Estimates, from a fitted model

Columns: ML-estimated a-axis lattice constant [nm]; ML-estimated characteristic Debye temperature [K]; ML-estimated formation enthalpy [eV atom⁻¹]; ML-estimated thermal conductivity k [W/mK]; ML-estimated melting temperature [K]
Ag<sub>0.92</sub>Cu<sub>0.08</sub> (Fm-3m), 0.635, 230, 0.02, 340, 1178
Ir<sub>2</sub>Pd (Fd-3m), 0.3904, 380, 0.05, 100, 2142
CaP<sub>5</sub>H<sub>6</sub>O<sub>4</sub> (R-3), 0.979, 290, -0.98, 1.8, 505
Li<sub>8</sub>SnSe<sub>6</sub> (P6<sub>3</sub>cm), 0.827, 270, -1.23, 1.8, 1170
Al<sub>2</sub>VO<sub>5</sub> (I-4), 0.690, 720, -3.08, 5.5, 1986
NdSiBO5 (P31), 0.732, 580, -3.34, 3.5, 1751
ErNi₃.₉₃B₁.₀₇ (#191), 0.4824, 400, -0.48, 25, 1722
Al<sub>1.97</sub>Cr<sub>0.03</sub>CoO<sub>4</sub> (Fd-3m), 0.828, 750, -2.89, 9, 2242
Cu<sub>4</sub>Si<sub>4</sub>Ca<sub>4</sub>Ru<sub>4</sub>ClO<sub>28</sub> (I4/m), 0.916, 420, -2.02, 3.1, 1365
Sr<sub>2</sub>MnO<sub>3</sub> (R3c), 0.5575, 410, -2.75, 3.0, 1974
Eu2MnGe (P63/mmc), 0.5377, 200, -0.55, 1.9, 1283
RbLa(FeAs)₄ (#123), 0.3838, 280, -0.55, 2.3, 1524
Ba<sub>3</sub>Ga<sub>2</sub>O<sub>6</sub> (I4/mmm), 0.4269, 340, -2.70, 2.3, 1712
Nb<sub>2</sub>P<sub>0.17</sub>As<sub>0.83</sub>C (P6<sub>3</sub>/mmc), 0.3310, 530, -0.77, 27, 2514
CoFe<sub>2</sub>Au (Fm-3m), 0.4456, 280, 0.05, 43, 1440
K2Rb4Co2O5 (P42/mnm), 0.704, 220, -1.41, 1.1, 1038
TmBiSe2O (P4/nmm), 0.4029, 190, -1.74, 1.4, 1440
BaFe<sub>2</sub>As<sub>1.21</sub>P<sub>0.79</sub> (I4/mmm), 0.3943, 330, -0.72, 2.8, 1599
MnTc (Pm-3m), 0.3073, 400, -0.04, 22, 1768
Zn0.82Fe0.18S (P63mc), 0.4262, 330, -0.94, 4.0, 1615
Zn3Y4O9 (R3), 0.5442, 450, -3.11, 5.7, 2066
ZrSbMo (Fd-3m), 0.735, 340, -0.55, 10, 2148
Hf4Fe2C (Fd-3m), 1.112, 300, -0.47, 3.3, 1994
Hf<sub>4</sub>O<sub>3</sub>Sb (Pm-3m), 0.4162, 290, -2.25, 9, 2352
Ni<sub>0.19</sub>Ir<sub>1.81</sub>B (I4/mcm), 0.713, 330, -0.19, 13, 1719
NdAgCdP<sub>2</sub> (P-3m1), 0.4276, 270, -0.75, 1.9, 1348
Sn2As2Te2S3 (R-3m), 0.4313, 200, -0.28, 0.71, 826
Fe<sub>2</sub>Cu<sub>2</sub>S<sub>2</sub>OF<sub>2</sub> (I4/mmm), 0.4175, 300, -1.21, 3.6, 1065
MnSnIr<sub>2</sub> (Fm-3m), 0.632, 250, -0.34, 27, 1765
Li<sub>3</sub>TeF (Pm-3m), 0.4342, 380, -1.94, 2.3, 1128
LiNd<sub>5</sub>Sn<sub>3</sub> (P6<sub>3</sub>/mcm), 0.911, 210, -0.76, 1.8, 1651
GdPbRu (F-43m), 0.735, 210, -0.40, 7.1, 1462